However they are worded, all statements below give machine-learned estimates of the named method's results, not calculations or measurements. Some random noise has been added.

This section concerns a layer of Pd(001) on a substrate of polar orthorhombic hafnia-structured HfO2(210) with hydrogen impurities at 1.3e15 cm⁻² sandwiched between them (remark: not checked against measurements), whose relaxed work of separation (cost per unit area of detaching the film, with the impurity on the more favourable face) in surrogate r²SCAN is 0.53 J/m^2.
For a system consisting of an overlayer of Co(0001) on Ti-terminated PbTiO3(100) with 1.4e15 atoms/cm² of aluminum at the buried interface (remark: this method failed a lab check: a work of adhesion's change between two substrates), the surrogate r2SCAN+rVV10 relaxed separation work is 1.20 J/m^2.
If surrogate r²SCAN is used for a layer of NiAl(110) on a substrate of VC(001) with nitrogen at a dose of 9.1e14 cm^-2 sandwiched between them (remark: not checked against measurements), the resulting relaxed work of separation (cost per unit area of detaching the film, with the impurity on the more favourable face) is about 0.8 J/m^2.
At the surrogate r²SCAN level, the relaxed adhesion energy (work per area to split the interface, minimized over which surface keeps the impurity) for TiN(001) on Ti-terminated Ti3AlC2(0001) with nitrogen at 4.1 atoms per nm² where the two meet (remark: not checked against measurements) is 1.0 J/m^2.
At the surrogate r²SCAN level, the interfacial work of separation (both surfaces relaxed, impurity retained by the one that binds it more strongly) for an overlayer of Au(111) on Sr-terminated SrHfO3(101) with fluorine impurities at 5.3e14 cm⁻² at the buried interface (remark: not checked against measurements) is about 0.8 J/m^2.
We report the surrogate r2SCAN+rVV10 work of separation after relaxation for the Ce(111)/C54-structured TiSi2(111) interface with 1.2e15 atoms/cm² of phosphorus (remark: this method has passed no lab check, and failed one on pairs that react) as 1.00 J/m^2.
Turning to Pb(001) bonded to Si-terminated Mo3Si(110) with 6.4e14 hydrogen atoms per square centimetre in between (remark: this method has passed no lab check, and failed one on pairs that react), the surrogate r2SCAN+rVV10 relaxed work of separation (impurity left on the energetically preferred surface) amounts to about 1.16 J/m^2.
Next is the TiN(001)/ReB2(11-20) boundary decorated with 0.33 ML of phosphorus (remark: this method has passed no lab check, and failed one on pairs that react), where surrogate r2SCAN+rVV10 puts the relaxed interfacial work of separation at 0.7 J/m^2.
Within surrogate r²SCAN, the relaxed work of separation for the Rh(111)/CaCO3(10-14) interface with hydrogen at 0.15 monolayer coverage (remark: not checked against measurements) comes to 0.3 J/m^2.
Based on surrogate r2SCAN+rVV10, the relaxed adhesion energy (work per area to split the interface, minimized over which surface keeps the impurity) for a film of Ag(001) on Sr-terminated SrHfO3(010) with an amount of zirconium equivalent to 0.89 ML at the interface (remark: this method failed a lab check: a work of adhesion's change between two substrates) is estimated at 2.44 J/m^2.
Next is a film of Cu(111) on B-terminated ZrB2(0001) with titanium at 1/3 monolayer coverage at the interface (remark: not checked against measurements), where surrogate r²SCAN puts the impurity-modified work of separation at 3.15 J/m^2.
In this work, the relaxed adhesion energy (work per area to split the interface, minimized over which surface keeps the impurity) for NiAl(110) on YB2(10-11) with aluminum at 0.38 monolayer coverage where the two meet (remark: not checked against measurements) at the surrogate r²SCAN level is about 1.90 J/m^2.
This section concerns Nb(110) on HfN(110) with an amount of oxygen equivalent to 0.86 ML between them (remark: this method has passed no lab check, and failed one on pairs that react), whose work of separation in surrogate r2SCAN+rVV10 is about 2.7 J/m^2.
The relaxed separation energy per unit area that surrogate r2SCAN+rVV10 assigns to Rh(111) on Li3PO4(110) with 13.0 zirconium atoms per square nanometre trapped beneath the film (remark: this method failed a lab check: a work of adhesion's change between two substrates) is 0.95 J/m^2.
